{"formula": "MgTa2O6", "sg": "P321", "xc": "ML-r²SCAN", "predicted slope of Eg versus the natural logarithm of volume [eV]": -2.93}
{"formula": "CuInW2O8", "sg": "P3m1", "xc": "ML-r²SCAN", "predicted slope of Eg versus the natural logarithm of volume [eV]": 0.71}
{"formula": "PbTe8Se7O32", "sg": "P1", "xc": "ML-r²SCAN", "predicted slope of Eg versus the natural logarithm of volume [eV]": 0.11}
{"formula": "Zn8Te7Se", "sg": "F-43m", "xc": "ML-r2SCAN+rVV10", "predicted slope of Eg versus the natural logarithm of volume [eV]": -3.69}
{"formula": "YCuS4", "sg": "P212121", "xc": "ML-r2SCAN+rVV10", "predicted slope of Eg versus the natural logarithm of volume [eV]": 0.38}
{"formula": "Sr2OI2", "sg": "Ibam", "xc": "ML-r2SCAN+rVV10", "predicted slope of Eg versus the natural logarithm of volume [eV]": 3.80}
{"formula": "YCoWO6", "sg": "P-31c", "xc": "ML-r2SCAN+U", "predicted slope of Eg versus the natural logarithm of volume [eV]": -0.78}
{"formula": "NaIn(HPO4)2", "sg": "Cc", "xc": "ML-r²SCAN", "predicted slope of Eg versus the natural logarithm of volume [eV]": -5.45}